Estimates, from a fitted model

Columns: ML-estimated elastic constant C11 [GPa]; ML-estimated volume per atom [Å³]; ML-estimated modulus of compression [GPa]; ML-estimated melting point [kelvins]
NiTe0.9Se0.1 [P63/mmc, hexagonal]: 140 18.15 87 1245
Ba2GaO6Sb: 240 13.11 169 1905
Ca0.3MgCd0.7C2O6: 220 10.44 102 1286
MgO9Pb3Ta2: 170 13.38 111 1596
O7Y2Zr2: 310 13.08 167 2538
CsSn3F7: 32 19.79 17.2 636
Ag0.72Sb0.28: 110 19.38 79 868
O4SeZn2: 90 13.75 53 1063